Estimated by a model fitted to DFT

crystal, space group, case, method, remark, result
wurtzite BeO, P63mc, F on O's site next to Ga on Be's site, ML-estimated HSE06, shallow levels aren't counted, (0/-2) CTL above the VBM 7.74 eV
InGaZnO4, P2/m, "As on In's site next to Lu on Ga's site, an ordered alloy", ML-estimated HSE06, shallow levels aren't counted, (+2/0) CTL above the VBM 2.48 eV
4H-silicon carbide, -, Cr-In pair (Cr_i–In_C), ML-HSE06, shallow levels aren't counted, (+3/+2) CTL above the VBM 0.13 eV
wurtzite aluminum nitride, -, Co-Ca pair (Co_i–Ca_Al), ML-predicted HSE06, shallow levels aren't counted, (0/-1) CTL above the VBM 5.03 eV
α-quartz SiO2, P3221, Be on Si's site next to C on O's site, ML-estimated HSE06, shallow levels aren't counted, (0/-1) CTL above the VBM 4.85 eV
hexagonal lanthana, -, Ge-Ba pair (Ge_La–Ba_La), surrogate HSE06, shallow levels aren't counted, (0/-2) CTL above the VBM 3.54 eV
baddeleyite-type hafnia, -, vacancy-N pair (V_Hf–N_O), estimated HSE06, shallow levels aren't counted, (-3/-5) CTL above the VBM 3.26 eV
wurtzite zinc(II) oxide, -, H-Hf pair (H_i–Hf_Zn), ML-HSE06, shallow levels aren't counted, (+3/+1) CTL above the VBM 2.28 eV
3C-gallium(III) phosphide, -, vacancy-Y pair (V_P–Y_Ga), ML-HSE06, shallow levels aren't counted, (-1/-2) CTL above the VBM 1.93 eV
sphalerite (zinc sulphide), -, Mn-Cu pair (Mn_i–Cu_i), estimated HSE06, shallow levels aren't counted, (+3/+2) CTL above the VBM 0.47 eV
rhombohedral LaAlO3, R-3c, Mo on La's site next to Si on Al's site, estimated HSE06, shallow levels aren't counted, (+3/+2) CTL above the VBM 2.37 eV
zircon-type hafnium orthosilicate, -, Be-Ba pair (Be_i–Ba_Si), ML-predicted HSE06, shallow levels aren't counted, (0/-2) CTL above the VBM 5.94 eV
β-Ga2O3, C2/m, interstitial C next to interstitial Ga, estimated HSE06, shallow levels aren't counted, (+3/+1) CTL above the VBM 3.37 eV
alpha-calcium fluoride, -, Se-N pair (Se_F–N_F), ML-estimated HSE06, shallow levels aren't counted, (+2/+1) CTL above the VBM 2.49 eV
monoclinic ZrO2, P21/c, Y on Zr's site next to interstitial N, surrogate HSE06, shallow levels aren't counted, (-2/-3) CTL above the VBM 3.79 eV
zinc-blende indium(III) phosphide, F-43m, Lu-Ga pair (Lu_In–Ga_P), estimated HSE06, shallow levels aren't counted, (+2/+1) CTL above the VBM 0.07 eV